This document contains no calculations or measurements, only machine-learned estimates of what each named method would give. Some random noise has been added.

Question: For the La(111)/Hf-ended HfB2(0001) (aluminium diboride structure) junction incorporating C at 1.50 monolayer coverage (remark: not checked against measurements), what is the relaxed work of separation in ML-predicted r2SCAN? Answer: about 3.8 J/m2.
The ML-predicted r2SCAN+rVV10 functional places the relaxed separation energy per unit area for an interface holding H at 0.44 monolayer coverage between Ir(111) and B-ended aluminium diboride-type TiB2(0001) (remark: this method has passed no lab check, and failed one on pairs that react) at 2.5 J/m².
The relaxed work of separation that ML-predicted r2SCAN assigns to the Co(0001)/B-type pentoxide-type Ta2O5(100) interface with 5.0 atoms of N per square nanometre (remark: not checked against measurements) is 0.8 J/m².
Result for the Nb(110)-on-rock salt-type TiN(001) interface carrying B at a dose of 1.0e15 cm^-2 (remark: this method has passed no lab check, and failed one on pairs that react), ML-predicted r2SCAN+rVV10 level, work of separation (relaxed separated slabs minus the joined interface, per unit area, with the impurity on its preferred side): about 3.02 J/m².
For reference, the ML-predicted r2SCAN relaxed interfacial work of separation for the Ag(001)-on-anti-rutile-type Ti2N(101) interface carrying 4.7 atoms/nm² of N (remark: not checked against measurements) is 1.8 J/m².
Property: interfacial work of separation; system: Na2O(111) (antifluorite structure) covered first with a sheet density of 5.8e14 S atoms per cm² and then with Ir(001) (remark: this method failed a lab check: a work of adhesion's change between two substrates); ML-predicted r2SCAN+rVV10 value: about 0.6 J/m².
Next is W(110) bonded to Fe2P-type Pd2Si(11-21) with 9.4 C atoms per square nanometre in between (remark: not checked against measurements), where ML-predicted r2SCAN puts the relaxed work of separation at 1.4 J/m2.
ML-predicted r2SCAN puts the work of separation (relaxed, with the impurity staying on whichever surface gives the lower energy) for the Cu(111)-on-rhombohedral trifluoride-type AlF3(01-12) interface carrying P at an areal density of 4.2 nm^-2 (remark: not checked against measurements) at 0.5 J/m².
